| crystal | symmetry | case | theory | result |
|---|---|---|---|---|
| AuGa3La3Pd6Ti4 | P2_1/m, #11 | - | ML-r2SCAN | interband imaginary permittivity ε″ at 1 eV 37 |
| Nb4Cr2C3P3 | C2/c | - | ML-r2SCAN | saturation magnetization 0.00 T |
| BaPdS5Y2 | P2_1/m, #11 | - | ML-HSE06 | optical reflectivity at photon energies below Eg 0.19 |
| CFLi3O3 | R-3c, #167 | - | ML-r2SCAN | mh* (∥ c) 7 m_0 |
| Li3O3PSe | R3c, #161 | - | ML-r2SCAN | net magnetic moment μ 0.00 μB per atom |
| PbHg3F8 | Pm-3m | - | ML-r2SCAN | electron DOS effective mass 0.9 m_0 |
| Fe3Co4Si | P4/mmm | (110) surface | ML-r2SCAN | mean tensile surface stress (τ11 + τ22)/2 3.1 N/m |
| P21/c La2Si2O7(100) on Fd-3m C(100) | - | - | ML-r²SCAN+rVV10 with HSE06 band edges | conduction band offset ΔEc (positive if lower in C) -0.5 eV |